Machine-learning estimates, not calculations

## TiB2 (0001)/6H SiC (10-10) interface
surrogate r2SCAN+rVV10 results
remark: this method failed a lab check: work of separation
ideal work of separation: 5.85 J/m^2

## RbF (100)/ThOS (001) interface
surrogate r2SCAN+rVV10 results
ideal work of separation: 0.35 J/m^2